Machine-learning estimates, not calculations

cubic Pt (100)/tetragonal Cu2CdSiTe4 (110) interface
functional: ML-predicted r²SCAN+rVV10
remark: this method failed a lab check: work of separation
work of separation: 2.4 J/m²

tetragonal TiAl (101)/cubic V3Ge (100) interface
functional: ML-predicted r²SCAN+rVV10
work of separation: 3.97 J/m²

P63/mcm Zr5Al3C(10-10) on R-3m RbLuO2(0001)
functional: ML-predicted r²SCAN+rVV10
remark: this method failed a lab check: work of separation
work of separation: 0.44 J/m²

tetragonal CuAu (110)/cubic ThRh3 (100) interface
functional: ML-predicted r²SCAN+rVV10
work of separation: 3.52 J/m²

cubic PrMg2 (110)/orthorhombic PtGe2 (110) interface
functional: ML-predicted r²SCAN+rVV10
work of separation: 2.67 J/m²

Fm-3m Ag(111) on Pm-3n Nb3Te(111)
functional: ML-predicted r²SCAN+rVV10
work of separation: 2.46 J/m²

hexagonal Ti2GaN (0001)/tetragonal NbGa3 (112) interface
functional: ML-predicted r²SCAN+rVV10
work of separation: 4.02 J/m²

hexagonal Ti2AlC (0001)/cubic ZrRh3 (111) interface
functional: ML-predicted r²SCAN+rVV10
work of separation: 4.92 J/m²

monoclinic Ni5Ge3 (110)/orthorhombic NiGe (001) interface
functional: ML-predicted r²SCAN+rVV10
work of separation: 3.15 J/m²

rhombohedral CaSnO3 (0001)/orthorhombic SiS2 (100) interface
functional: ML-predicted r²SCAN+rVV10
work of separation: 0.23 J/m²

orthorhombic CuSe2 (001)/orthorhombic Ti3B4 (001) interface
functional: ML-predicted r²SCAN+rVV10
work of separation: 3.32 J/m²

tetragonal Ta2Si (101)/orthorhombic AgCu2PS4 (010) interface
functional: ML-predicted r²SCAN+rVV10
remark: this method failed a lab check: work of separation
work of separation: 2.48 J/m²